Properties predicted by machine learning:

ML-DFT-HSE06 run on Na2TlTcF8 (space group P2/m, monoclinic) finished: predicted E_gap = 2.65 eV
ML-r²SCAN+rVV10 run on amorphous Ba80Al12B8 oxide (remark: a learned potential made the glass) finished: Young's modulus E = 41.2 GPa
ML-r²SCAN+rVV10 run on BiGdO3 (space group R3c), neutral O vacancy, O-rich finished: energy of formation = 4.51 eV
ML-DFT-r2SCAN run on Al2ZnGa (space group I4/mcm, tetragonal), (112)-oriented surface finished: vacuum work function = 4.17 eV
ML-DFT-HSE06 run on Ga2AlN3 (space group Imm2, orthorhombic), Co on the Ga site (remark: further charges may be stable) finished: donor level (0/+) above Ev = 0.25 eV
an ML model of a dielectric-dependent hybrid + SOC run on PbSnO3/KNbO3 on SrTiO3(001) (remark: this method failed a lab check) finished: barrier height for holes going from PbSnO3 to KNbO3 = 0.58 eV
ML-DFT-r2SCAN run on Ba(NO3)Cl (space group Pnma), temperature: 300 finished: directionally averaged lattice thermal conductivity κl at 300 K for a monoisotopic composition (Peierls–Boltzmann equation, r2SCAN) = 1.05 W m-1 K-1
ML-DFT-HSE06 run on amorphous TaSiLaOx (Ta:Si:La = 42:37:21) (remark: a learned potential made the glass) finished: predicted band gap Eg including band-tail states = 5.14 eV